Surrogate-model predictions

baddeleyite-type hafnium dioxide, vacancy-Cd pair (V<sub>Hf</sub>–Cd<sub>Hf</sub>) by surrogate HSE06 => pair binding energy (isolated defects minus complex) for neutral pair from neutral constituents 1.14 eV